Q: What does an ML model of a dielectric-dependent hybrid + spin-orbit coupling give for SrZrO3/BaSnO3, pseudomorphic on Ba0.5Ca0.5Hf0.5Ti0.5O3(001) (remark: this method failed a lab check)?
A: The conduction band lineup (BaSnO3 measured from SrZrO3) is -2.59 eV.

Q: What does an ML model of a dielectric-dependent hybrid + spin-orbit coupling give for SrTiO3/AgTaO3, pseudomorphic on LaAl0.75In0.25O3(001) (remark: this method failed a lab check)?
A: The conduction band lineup (AgTaO3 measured from SrTiO3) is 0.13 eV.

Task: estimate the ML model of a dielectric-dependent hybrid + spin-orbit coupling result for Ba0.5Pb0.5ZrO3/LaScO3, pseudomorphic on Ba0.5Sr0.5HfO3(001) (remark: this method failed a lab check).
Answer: conduction band lineup (LaScO3 measured from Ba0.5Pb0.5ZrO3) 1.34 eV

Q: What does an ML model of a dielectric-dependent hybrid + spin-orbit coupling give for PbTiO3/BaTiO3, pseudomorphic on SrHfO3(001) (remark: this method failed a lab check)?
A: The conduction band lineup (BaTiO3 measured from PbTiO3) is 0.01 eV.

Task: estimate the ML model of a dielectric-dependent hybrid + spin-orbit coupling result for β-AlIn0.25Ga0.75O3/β-Al0.25In0.5Ga1.25O3 on β-Ga2O3(−201) (remark: this method failed a lab check).
Answer: conduction band lineup (β-Al0.25In0.5Ga1.25O3 measured from β-AlIn0.25Ga0.75O3) -0.67 eV

Task: estimate the ML model of a dielectric-dependent hybrid + spin-orbit coupling result for KTaO3/Ca0.5Pb0.5Hf0.75Ti0.25O3, pseudomorphic on KNbO3(001) (remark: this method failed a lab check).
Answer: conduction band lineup (Ca0.5Pb0.5Hf0.75Ti0.25O3 measured from KTaO3) 0.84 eV

Task: estimate the ML model of a dielectric-dependent hybrid + spin-orbit coupling result for K0.5Na0.5Nb0.5Sb0.5O3/SrZrO3 on LaGaO3(001) (remark: this method failed a lab check).
Answer: conduction band lineup (SrZrO3 measured from K0.5Na0.5Nb0.5Sb0.5O3) 1.13 eV

Q: What does an ML model of a dielectric-dependent hybrid + spin-orbit coupling give for KTaO3/Sr0.5Ca0.5SnO3, pseudomorphic on Ba0.5Pb0.5TiO3(001) (remark: this method failed a lab check)?
A: The conduction band lineup (Sr0.5Ca0.5SnO3 measured from KTaO3) is 0.50 eV.

Q: What does an ML model of a dielectric-dependent hybrid + spin-orbit coupling give for Sr0.5Pb0.5TiO3/KNbO3 on KNbO3(001) (remark: this method failed a lab check)?
A: The conduction band lineup (KNbO3 measured from Sr0.5Pb0.5TiO3) is -0.59 eV.

Task: estimate the ML model of a dielectric-dependent hybrid + spin-orbit coupling result for NaNbO3/KTaO3, pseudomorphic on BaSnO3(001) (remark: this method failed a lab check).
Answer: conduction band lineup (KTaO3 measured from NaNbO3) 0.44 eV

Task: estimate the ML model of a dielectric-dependent hybrid + spin-orbit coupling result for La0.5Bi0.5ScO3/CaHf0.5Sn0.5O3, pseudomorphic on Ba0.5Pb0.5Zr0.5Ti0.5O3(001) (remark: this method failed a lab check).
Answer: conduction band lineup (CaHf0.5Sn0.5O3 measured from La0.5Bi0.5ScO3) 1.45 eV

Task: estimate the ML model of a dielectric-dependent hybrid + spin-orbit coupling result for SrZrO3/KTaO3, pseudomorphic on PbHf0.25Ti0.75O3(001) (remark: this method failed a lab check).
Answer: conduction band lineup (KTaO3 measured from SrZrO3) -1.91 eV

Task: estimate the ML model of a dielectric-dependent hybrid + spin-orbit coupling result for β-(Al0.125Ga0.875)2O3/β-Al0.5In0.5GaO3, pseudomorphic on β-Ga2O3(010) (remark: this method failed a lab check).
Answer: conduction band lineup (β-Al0.5In0.5GaO3 measured from β-Al0.25Ga1.75O3) -0.36 eV

Task: estimate the ML model of a dielectric-dependent hybrid + spin-orbit coupling result for BiGaO3/K0.5Ag0.5Nb0.75Sb0.25O3, pseudomorphic on Ba0.5Sr0.5TiO3(001) (remark: this method failed a lab check).
Answer: conduction band lineup (K0.5Ag0.5Nb0.75Sb0.25O3 measured from BiGaO3) -0.82 eV

Q: What does an ML model of a dielectric-dependent hybrid + spin-orbit coupling give for β-AlIn0.25Ga0.75O3/β-Ga2O3, pseudomorphic on β-Al1.25Ga0.75O3(001) (remark: this method failed a lab check)?
A: The conduction band lineup (β-Ga2O3 measured from β-AlIn0.25Ga0.75O3) is -0.52 eV.

Task: estimate the ML model of a dielectric-dependent hybrid + spin-orbit coupling result for PbGeO3/PbTiO3 on PbHf0.5Ti0.5O3(001) (remark: this method failed a lab check).
Answer: conduction band lineup (PbTiO3 measured from PbGeO3) 1.75 eV

Task: estimate the ML model of a dielectric-dependent hybrid + spin-orbit coupling result for SrHfO3/SrZr0.5Hf0.5O3, pseudomorphic on PbZrO3(001) (remark: this method failed a lab check).
Answer: conduction band lineup (SrZr0.5Hf0.5O3 measured from SrHfO3) -0.28 eV

Q: What does an ML model of a dielectric-dependent hybrid + spin-orbit coupling give for β-(Al0.125In0.875)2O3/β-(Al0.625Ga0.375)2O3, pseudomorphic on β-Ga2O3(001) (remark: this method failed a lab check)?
A: The conduction band lineup (β-Al1.25Ga0.75O3 measured from β-Al0.25In1.75O3) is 1.85 eV.

Task: estimate the ML model of a dielectric-dependent hybrid + spin-orbit coupling result for β-Ga2O3/β-AlGaO3 on β-Al1.5In0.5O3(010) (remark: this method failed a lab check).
Answer: conduction band lineup (β-AlGaO3 measured from β-Ga2O3) 1.10 eV

Task: estimate the ML model of a dielectric-dependent hybrid + spin-orbit coupling result for YScO3/NaSbO3, pseudomorphic on PbZr0.5Ge0.5O3(001) (remark: this method failed a lab check).
Answer: conduction band lineup (NaSbO3 measured from YScO3) -4.04 eV

Task: estimate the ML model of a dielectric-dependent hybrid + spin-orbit coupling result for PbZrO3/NaTa0.25Sb0.75O3 on LaGaO3(001) (remark: this method failed a lab check).
Answer: conduction band lineup (NaTa0.25Sb0.75O3 measured from PbZrO3) -0.60 eV

Q: What does an ML model of a dielectric-dependent hybrid + spin-orbit coupling give for Sr0.5Pb0.5Hf0.5Ti0.5O3/Ba0.5Sr0.5Sn0.5Ti0.5O3, pseudomorphic on SrTiO3(001) (remark: this method failed a lab check)?
A: The conduction band lineup (Ba0.5Sr0.5Sn0.5Ti0.5O3 measured from Sr0.5Pb0.5Hf0.5Ti0.5O3) is 0.59 eV.

Q: What does an ML model of a dielectric-dependent hybrid + spin-orbit coupling give for β-Al1.25In0.5Ga0.25O3/β-(Al0.375Ga0.625)2O3, pseudomorphic on β-Al1.5In0.25Ga0.25O3(010) (remark: this method failed a lab check)?
A: The conduction band lineup (β-Al0.75Ga1.25O3 measured from β-Al1.25In0.5Ga0.25O3) is 0.47 eV.

Q: What does an ML model of a dielectric-dependent hybrid + spin-orbit coupling give for KNbO3/AgSbO3, pseudomorphic on LaAl0.75Sc0.25O3(001) (remark: this method failed a lab check)?
A: The conduction band lineup (AgSbO3 measured from KNbO3) is -1.25 eV.